Approximate values from a learned model.

[ML-r2SCAN meta-GGA] ScVAu6 in No. 123: bulk modulus B0 = 140 GPa
[ML-r2SCAN meta-GGA] AuGa in No. 11: bulk modulus B0 = 98 GPa
[ML-r2SCAN+U] Sr6YFe(ScO3)6 in R-3: bulk modulus B0 = 129 GPa
[ML-r2SCAN meta-GGA] Ra2HfScP3 in I41/amd: bulk modulus B0 = 47.0 GPa
[ML-r2SCAN meta-GGA] Y8TmSc7Sb8C4 in I4/mmm: bulk modulus B0 = 82 GPa
[ML-r2SCAN meta-GGA] Nb6GaAs in No. 65: bulk modulus B0 = 179 GPa
[ML-r2SCAN meta-GGA] UAuBi2 in No. 225: bulk modulus B0 = 71 GPa
[ML-r2SCAN+rVV10] Ni2MoTe4 in No. 121: bulk modulus B0 = 31.0 GPa
[ML-r2SCAN meta-GGA] GdAl in No. 57: bulk modulus B0 = 65 GPa
[ML-r2SCAN+U] MgNiO2 in No. 12: bulk modulus B0 = 187 GPa
[ML-r2SCAN meta-GGA] Ca7Hf4InGeO4 in No. 156: bulk modulus B0 = 76 GPa
[ML-r2SCAN meta-GGA] La2Ag in No. 140: bulk modulus B0 = 40.1 GPa